ML-r2SCAN+rVV10 predicts that SrIn4Sn3As4Se4 (space group Cmcm) has a small-sphere absorption in water over the 700–1350 nm range of 2.41 μm²/μm³. ML-r2SCAN shifted to the HSE06 gap predicts that K3La3SnS8 (space group R-3m) has an ordinary refractive index at 589 nm of 2.40. ML-DFT (r2SCAN) predicts that MgIn2Se4 (space group I-4, no. 82) has an E of 40.4 GPa. ML-r2SCAN+U+rVV10 shifted to the HSE06 gap predicts that LiTlMnI4 (space group I-4, no. 82) has an ordinary refractive index at 589 nm of 2.14. ML-DFT (r2SCAN) predicts that CrMo2N6H6 (space group P63/mcm, no. 193) has a phonon contribution to the Helmholtz free energy (T = 298 K) of 167 meV/atom. ML-r2SCAN shifted to the HSE06 gap gives CsAg5S3 (space group P-62c, no. 190) a direct absorption onset at α = 10 μm⁻¹ of 2.77 eV. ML-r2SCAN+U shifted to the HSE06 gap predicts that NaNiCoF6 (space group P42nm, no. 102) has a birefringence Δn at 589 nm of 0.044. ML-r2SCAN+SOC predicts that Rb7TlSn12Br32 (space group C2/m, no. 12) has a spin-splitting strength α in the conduction band of 0.0000 eV Å. ML-DFT (r2SCAN) gives CaYZn2 (space group P4/mmm, no. 123) a small-sphere absorption in water over the 400–700 nm range of 20.3 μm²/μm³. ML-r2SCAN with HSE06 band edges predicts that barium on the cesium site (Ba_Cs) in Cs2CO3 (space group C2/c, no. 15) (remark: further charges may be stable) has an Ec − ε(+1/0) of 0.49 eV. ML-r2SCAN+U gives Y5W4Mo2O26 (space group P1, no. 1) an atomic volume of 14.5 Å^3/atom. ML-DFT (r2SCAN) predicts that FeCuGa2 (space group R-3m, no. 166) has a hyperbolic bandwidth of 0.000 eV. ML-r2SCAN+SOC predicts that TlCuBrF2 (space group P21/m, no. 11) has a valence-band spin-splitting constant of 0.0000 eV Å. ML-DFT (r2SCAN) predicts that BaTa2S6 (space group P4/mmm, no. 123) (at a temperature of 300 K) has a Cv-weighted anharmonic phonon linewidth as % of frequency of 4.03. ML-DFT (r2SCAN) gives SrAg9Sn2 (space group R-3m, no. 166) a hyperbolic bandwidth of 0.000 eV. ML-r2SCAN+U gives HfV2MoO6 (space group R3, no. 146) an electron effective mass for density of states calculations of 9.2 m0. ML-r2SCAN+rVV10 gives cubic NiSi2(110) on orthorhombic Al4CO4(110) a minimum atom–atom distance between film and substrate of 1.75 Å. ML-r2SCAN shifted to the HSE06 gap predicts that BaZr5O11 (space group P21/c, no. 14) has a 589 nm absorption coefficient due to k-conserving transitions of 0.0 per μm. ML-r2SCAN shifted to the HSE06 gap gives Sn2(PO4)Cl (space group Ama2) a 589 nm absorption coefficient due to k-conserving transitions of 0.0 per μm. ML-r2SCAN shifted to the HSE06 gap predicts that Rb2SnW3O12 (space group C2, no. 5) has a 589 nm absorption coefficient due to k-conserving transitions of 0.0 per μm. ML-r2SCAN+SOC gives Te24H36Pt3S8O4 (space group P21/m, no. 11) a spin-splitting strength α in the conduction band of 0.0000 eV Å. ML-r2SCAN+rVV10 predicts that C8H14ClN3Te4S (space group P21) has a m*_DOS,h of 5.3 m0. ML-r2SCAN+rVV10 shifted to the HSE06 gap gives C24H24CuN6O14S2 (space group P-1, no. 2) a RI at 589 nm of 1.81. ML-r2SCAN+SOC predicts that CaLiPaS4 (space group Imma, no. 74) has an Eg (r2SCAN+SOC) of 1.82 eV.